Estimates from a network trained on simulations for known or invented materials (not first-principles results):

compound; symmetry; case; method; remark; result
monoclinic Rb2Zn2OS2; C2/m, #12; -; ML-HSE06; -; predicted energy band gap 3.52 eV
Sm2Ge2O7; Fd-3m; (331) surface; ML-r2SCAN; -; specific surface energy 1.47 J/m²
ML PbI2/Cd (10-10); -; -; ML-r²SCAN+rVV10 with HSE06 band edges; this method failed a lab check; Schottky barrier Φ_n -0.17 eV
amorphous (In2O3)0.527(ZnO)0.321(SiO2)0.153; -; -; ML-r²SCAN+rVV10; a learned potential made the glass; ΔE_form -1.88 eV per atom
orthorhombic Ca2AtO5; Pna21, #33; -; ML-r2SCAN; -; ΔH_f -1.91 eV per atom
ML MoSe2 with an a-Al0.8Ge0.2O1.6 overlayer; -; -; ML-r²SCAN with hybrid band edges; "a learned potential made the glass; this method failed a lab check"; conduction band offset (Al0.8Ge0.2O1.6 relative to MoSe2) 1.17 eV
TiN (001)/GaPO4 (01−12); -; -; ML-r²SCAN+rVV10; this method failed a lab check; ideal work of separation 1.22 J/m²
trigonal intermetallic KPt3In5Ga; P-3m1, #164; Pt and In on each other's sites, charge: 0; ML-r2SCAN; -; total energy change on exchanging the positions of two nearby atoms 1.84 eV
BaCaTe4; P4/nbm; N on Te's site; ML-HSE06; further charges may be stable; acceptor ionization energy (0/1-) 0.03 eV
Cmc21 WP2(010) on P-4m2 InGaAs2(112) [zincblende (110)]; -; -; ML-r²SCAN+rVV10 with HSE06 band edges; this method failed a lab check; Schottky barrier Φ_n 0.04 eV
amorphous Si0.93Al0.07O0.962N0.669; -; -; ML-r²SCAN+rVV10; a learned potential made the glass; ρ 2.68 g/cm3
monoclinic copper aluminum oxide CuAl3O6; C2/m, #12; -; ML-r²SCAN+rVV10; -; ΔH_f -2.61 eV per atom
monoclinic scandium thiophosphate (ScPS4); C2/m, #12; (010) slab; ML-r²SCAN+rVV10; -; specific surface energy 0.23 J/m²
Na2S (111) deposited on CuInSe2 (101); -; -; ML-r²SCAN+rVV10 with HSE06 band edges; -; valence band offset (Na2S relative to CuInSe2) -0.79 eV
amorphous Hf83Ti17 oxide; -; -; ML-r2SCAN; a learned potential made the glass; ε_s 20.6
amorphous Sb13Te87; -; -; ML-HSE06; a learned potential made the glass; predicted gap without tail states 1.05 eV
Hf5Si3 on InAlAs2(110); -; -; ML-r2SCAN; -; interfacial energy 0.69 J/m²
ScPt3Si; P4mm; -; ML-r2SCAN; -; predicted energy band gap 0.00 eV
tetragonal intermetallic Mg5Cu5Ni2Ag4; I-42m, #121; (102) slab; an ML model of the study of adsorption in HSE06+D4 (starting from r²SCAN's structures); -; NH3 adsorption energy (HSE06+D4) -0.98 eV
Fm-3m NdSb(100) on Pnma Ba3GeO(010); -; -; ML-r²SCAN+rVV10; this method failed a lab check; ideal work of separation 0.79 J/m²
amorphous (GeO2)0.739(Nb2O5)0.136(HfO2)0.125; -; -; ML-r2SCAN; a learned potential made the glass; ε_s 9.1
hexagonal lanthanum (La); P63/mmc, #194; dilute Ge solute; ML-r2SCAN; -; solution energy relative to the elemental solute -1.39 eV
KBr (100) deposited on SrS2 (112); -; -; ML-r²SCAN+rVV10 with HSE06 band edges; -; valence band offset (KBr relative to SrS2) -2.91 eV
two-layer Bi4S3Se3; -; -; ML-r²SCAN+rVV10; this method failed a lab check; W_sep 0.286 J/m²
PbPtBr6; C2/c; -; ML-G0W0 with spin-orbit coupling; -; predicted energy band gap 2.62 eV
R-3m SrSn2As2(0001) on Pm-3m Sr3SnO(110); -; -; ML-r²SCAN+rVV10; this method failed a lab check; ideal work of separation 0.81 J/m²
rhombohedral tungsten disulfide (WS2); R3m, #160; nitrogen dopant on a sulfur site (N_S); ML-HSE06; further charges may be stable; acceptor ionization energy (0/1-) 0.10 eV
rhombohedral ordered Cd0.5Hg0.5In4P4S; R3m, #160; -; ML-r²SCAN+rVV10; -; average electron effective mass 0.087 m₀
tetragonal intermetallic Mo5Ag3; I4/mcm, #140; neutral silver vacancy (V_Ag), Ag-rich; ML-r2SCAN; -; ΔE_f 0.93 eV
hexagonal titanium (Ti); P63/mmc, #194; dilute Sn solute; ML-r2SCAN; -; solution energy relative to the elemental solute -1.10 eV
amorphous Hf12Te9Se79 (at.%); -; -; ML-r²SCAN with HSE06's shift; "a learned potential made the glass; this method failed a lab check"; predicted E_Tauc 1.27 eV
rhombohedral intermetallic Zr3Re5Co; R-3, #148; (3-2-12) slab; ML-r2SCAN; -; work function φ 4.03 eV